Surrogate-model predictions

We ran ML-r²SCAN on Sb migration by the interstitial mechanism in ZrO2 in P42/nmc (tetragonal, charge -1) and found that its migration barrier is 0.9 eV.

We ran ML-predicted r²SCAN on interstitial Au diffusion in boron arsenide (BAs) in F-43m (zinc-blende, +1 charge state) and found that its migration barrier is 1.16 eV.

When the Y–vacancy pair moving on the Zn sublattice in zinc(II) oxide (ZnO) (-1 charge state) is calculated with ML-predicted r²SCAN, the migration barrier is 1.27 eV.

We ran ML-predicted HSE on the W–vacancy pair moving on the C sublattice in carbon (C) in Fd-3m (diamond-cubic, neutral) and found that its migration barrier is 8.91 eV.